non-crystalline B27.9Lu17.1O29.7N25.3 was studied in ML-r2SCAN+rVV10 (remark: a learned potential made the glass), where its ρ equals 5.65 g/cc.

Within ML-r2SCAN+rVV10, ML α-In2Se3 (octahedral In down) on a RuO2 (110) electrode is found to have an unrelaxed work of adhesion of 0.48 J m⁻².

Within ML-r2SCAN+rVV10, K2 O2 Te1 (Cmc2_1) is found to have an electron band mass of 1.06 m_e.

Within ML-r2SCAN+rVV10 with HSE06 band edges, Cd (0001)/monoclinic tungsten trioxide-type WO3 (001) is found to have an n-type SBH of 0.30 eV.

non-crystalline Si30.1B4.5O62.1N3.3 was studied in ML-r2SCAN with HSE06's shift (remark: a learned potential made the glass; this method failed a lab check), where its predicted Tauc gap energy ET equals 7.22 eV.

Within ML-r2SCAN+rVV10 with HSE06 band edges, Sb on S's site in YSbS3 (Pnma) (remark: further charges may be stable) is found to have an ε(-1/0) − Ev of 1.00 eV.

Within ML-r2SCAN with HSE06's shift, amorphous Mg65Ba19Nb16 oxide (remark: a learned potential made the glass; this method failed a lab check) is found to have a predicted Tauc gap energy ET of 4.60 eV.

A (001)-oriented surface of Cd1 Pt1 Y1 (Cmcm) was studied in ML-r²SCAN, where its E_vac − EF equals 3.73 eV.

Tl2NiSnSe4 (I4/mcm) was studied in ML-HSE, where its predicted band gap Eg equals 0.97 eV.

Ca3AlP3 (P21/c) was studied in ML-r²SCAN, where its mh* equals 1.09 m_e.

The (110) surface of Be8GeSi2As2Se7 (Pmm2) was studied in ML-r²SCAN, where its surface energy γ equals 0.77 J m⁻².

monolayer MoSSe (S side down) on Cd(10-10) was studied in ML-r2SCAN+rVV10, where its unrelaxed work of adhesion equals 0.47 J m⁻².

Within ML-r²SCAN, amorphous Al63Si37 oxide (remark: a learned potential made the glass) is found to have a ΔEf of -3.03 eV atom⁻¹.

N4 Sm1 Th3 (R-3m) was studied in ML-r²SCAN, where its enthalpy of formation equals -1.75 eV atom⁻¹.

Within ML-r²SCAN, Ca1 Mg3 O4 (Pmn2_1) is found to have a total (electronic + ionic) dielectric constant of 6.8.

Within ML-r2SCAN and r2SCAN+rVV10, La1 Sc3 Se6 (P2_1/m) is found to have a total (electronic + ionic) dielectric constant of 20.1.

Within ML-r²SCAN, a (101)-oriented surface of Au1 Cu1 Pt1 Sn3 (P4/nmm) is found to have a surface energy γ of 0.74 J m⁻².

A (001)-oriented surface of La1 Si1 V1 (P4/nmm) was studied in ML-r²SCAN, where its E_vac − EF equals 2.32 eV.

Mg1 O10 Os4 (Amm2) was studied in ML-r2SCAN+U (remark: without LO-TO splitting), where its top zone-centre optical mode equals 777 cm⁻¹.

Within ML-r²SCAN, Cs1 O5 Sn1 V1 (P2_1) is found to have an enthalpy of formation of -2.23 eV atom⁻¹.

Within ML-r2SCAN+rVV10, Re (0001)/rutile-type RuO2 (101) (remark: this method failed a lab check) is found to have a work of separation (WoS) of 3.42 J m⁻².

Hf1 Ni1 S3 (R3c) was studied in ML-r2SCAN and r2SCAN+rVV10, where its optical permittivity ε_opt equals 11.4.

Within ML-r2SCAN+U+rVV10, Ba1 Ni1 O5 Y2 (Immm) is found to have an enthalpy of formation of -3.17 eV atom⁻¹.

a Cd0.1875Mg0.8125Se/In0.75Al0.25As0.5625P0.4375 heterostructure (substrate: InP(001)) was studied in ML-HSE06 + spin-orbit coupling (remark: this method failed a lab check), where its barrier height for holes going from Cd0.1875Mg0.8125Se to In0.75Al0.25As0.5625P0.4375 equals -1.28 eV.

Within ML-HSE, P on Si's site in Si (Fd-3m) (remark: further charges may be stable) is found to have an ε(0/+1) − Ev of 1.11 eV.

Within ML-r²SCAN, an isolated Cu impurity in fcc Pt is found to have a ΔH_sol (elemental solute reference) of -0.45 eV.

non-crystalline gallium-selenium (32 at.% Ga and 68 at.% Se) was studied in ML-r2SCAN+rVV10 (remark: a learned potential made the glass), where its Young's modulus (Y) equals 26.9 GPa.

Cd1 O8 Pu1 Te2 (C2/m) was studied in ML-r²SCAN, where its rigidity modulus equals 27.5 GPa.

BaSrAl2O5 (Pbam) was studied in ML-r²SCAN, where its bulk elastic modulus equals 103 GPa.

Ag migration by the vacancy mechanism in Ag2CdZrS4 (Pmn21) (charge: 1, path: the easiest) was studied in ML-r2SCAN on a learned potential's paths, where its Em equals 0.46 eV.

A (101)-oriented surface of C2 La2 Pt1 (C2/c) was studied in ML-r²SCAN, where its E_vac − EF equals 2.62 eV.

Within ML-HSE06 + spin-orbit coupling, an In0.1875Ga0.8125Sb/In0.6875Al0.3125As0.125P0.875 heterostructure (substrate: InAs(001)) (remark: this method failed a lab check) is found to have a barrier height for electrons going from In0.1875Ga0.8125Sb to In0.6875Al0.3125As0.125P0.875 of -0.10 eV.